Machine-learning estimates, not calculations

FeNi3(100) (Pm-3m)/TaC(100) (Fm-3m)
functional: estimated r²SCAN+rVV10
separation work: 3.31 J/m^2

SrNbO3(100) (Pnma)/TaB2(0001) (P6/mmm)
functional: estimated r²SCAN+rVV10
separation work: 2.86 J/m^2

Cu(110) (Fm-3m)/Cu6Sn5(100) (C2/c)
functional: estimated r²SCAN+rVV10
separation work: 2.55 J/m^2

YPt3(100) (Pm-3m)/ZnF2(100) (P42/mnm)
functional: estimated r²SCAN+rVV10
remark: this method failed a lab check: work of separation
separation work: 1.4 J/m^2

SrGa4(101) (I4/mmm)/Mg(10-10) (P63/mmc)
functional: estimated r²SCAN+rVV10
separation work: 1.42 J/m^2

Y2C(10-14) (R-3m)/TiAlN2(001) (P4/mmm) [rock salt (100)]
functional: estimated r²SCAN+rVV10
separation work: 1.72 J/m^2

Fm-3m YB12(110) on R-3c LaAlO3(11-20)
functional: estimated r²SCAN+rVV10
remark: this method failed a lab check: work of separation
separation work: 2.42 J/m^2

WP2(010) (Cmc21)/Mo2N(001) (I41/amd)
functional: estimated r²SCAN+rVV10
separation work: 2.24 J/m^2